Estimates, from a fitted model

# ML-estimated static permittivity; ML-estimated volume per atom [Å³]; ML-estimated formation enthalpy [eV atom⁻¹]; ML-estimated thermal conductivity κ [W/m·K]
Sr4GaB3O10: 9.4 12.98 -3.02 1.76
Sr4Ti3Te3O19: 18.1 13.73 -2.56 2.60
Gd2WO6: 18.3 13.19 -3.23 2.66
Pb0.25Sn0.75Se: 135 27.4 -0.45 0.88
EuBe2P2: 14.4 17.01 -0.91 8.9
Au0.48As0.52: 17.4 20.6 0.01 12.0
Ba2Mg0.97Zn0.03WO6: 18.4 13.30 -3.02 3.88
CuSnB2O6: 8.2 9.67 -2.09 8.0
BiTeAsSe2 [R-3m]: 187 27.3 -0.19 0.75
GdTaSiSnO8: 14.2 12.63 -3.02 3.32
KTlCuF4: 9.1 16.57 -2.22 1.06
Cr2TeAu2O11: 7.0 14.89 -1.08 2.94
Ca0.7La0.3MnO3: 30.1 10.88 -2.70 2.85
LaSbS4: 15.7 25.0 -1.15 1.23
SiNiO3: 6.8 10.12 -2.38 7.1
Ca3La4Hf7O23: 24.4 13.66 -3.80 2.02